{"compound": "CO6SrW(11-22)", "space_group": "P312", "system": "from the bulk band edges", "method": "ML-DFT-HSE06", "ionization energy [eV]": 8.42}
{"compound": "ordered Hf0.0625Ti0.9375N", "space_group": "Im-3m", "method": "ML-DFT-r2SCAN", "shear modulus [GPa]": 199}
{"compound": "V3MoPdSe4", "space_group": "C2/c", "method": "ML-r²SCAN+rVV10", "formation energy [eV/atom]": -0.70}
{"compound": "a-Ge0.37Si0.07Se0.56", "method": "an ML model of a learned potential", "density [g/cm³]": 4.33}
{"compound": "Ba3Nb2O8(112)", "space_group": "P-1", "system": "from the bulk band edges", "method": "ML-DFT-r2SCAN", "ionization energy [eV]": 6.38}
{"compound": "BaGe", "space_group": "Cmcm", "method": "ML-r²SCAN+rVV10", "predicted band gap [eV]": 0.00}
{"compound": "LiO9SiTl3Zn2", "space_group": "P63/mmc", "method": "ML-DFT-HSE06", "predicted band gap [eV]": 1.80}
{"compound": "TiN(001) on B2O3(01−11) (trigonal boria structure)", "method": "ML-r²SCAN+rVV10 with HSE06 band edges", "electron barrier [eV]": 1.88}
{"compound": "amorphous Zn50Mo26Si18Ba6 oxide", "method": "ML-r²SCAN with HSE06's shift", "remark": "a learned potential made the glass; this method failed a lab check", "predicted Tauc gap [eV]": 4.03}
{"compound": "ScAl3As4", "space_group": "P-43m", "method": "ML-r²SCAN+rVV10", "formation energy [eV/atom]": -0.65}
{"compound": "Fm-3m Ir(100) on F-43m CdS(100)", "method": "ML-r²SCAN+rVV10", "remark": "this method failed a lab check", "work of separation [J/m²]": 3.09}
{"compound": "HfO6SmTa", "space_group": "Cmc21", "method": "ML-DFT-HSE06", "remark": "4f levels left out", "predicted band gap [eV]": 5.48}
{"compound": "Ca2O6SmTa", "space_group": "P21", "method": "ML-DFT-HSE06", "remark": "4f levels left out", "predicted band gap [eV]": 5.91}
{"compound": "Al2Cu6Nd3Zn34", "space_group": "Pm", "method": "ML-DFT-r2SCAN", "bulk modulus [GPa]": 97}
{"compound": "As2MgO5", "space_group": "P-1", "method": "ML-r²SCANh", "remark": "without LO-TO splitting", "highest zone-center phonon frequency [cm-1]": 945}
{"compound": "F3La2O3Y", "space_group": "P21", "method": "ML-DFT-r2SCAN", "static dielectric constant": 16.5}